Estimates, from a fitted model

For each compound: ML-estimated volume per atom [Å³ per atom]; ML-estimated formation enthalpy [eV/atom]; ML-estimated thermal conductivity κ [W/(cm K)]; ML-estimated bulk modulus [GPa]; ML-estimated shear modulus μ [gigapascals]
rhombohedral ErCrF6 (R-3, No. 148) = 15.41 -3.6 0.0263 31.2 30.0
tetragonal Ca3Sc4Cu3O12 (I4/mcm, No. 140) = 11.58 -2.9 0.0408 144 71
Ho2Sn1.88V0.12O7 = 12.54 -2.9 0.0248 197 92
Al3P2H6ClO12 = 9.85 -2.3 0.0306 67 46.2
RbGdAs4O12 = 14.97 -2.0 0.0273 55 28.5
MnNbCu = 14.18 -0.06 0.132 162 75
monoclinic KSm2Se5 (P2_1/c, No. 14) = 27.5 -1.7 0.0138 39.1 21.1
Ce2Y3Si6 = 22.0 -0.8 0.0498 84 52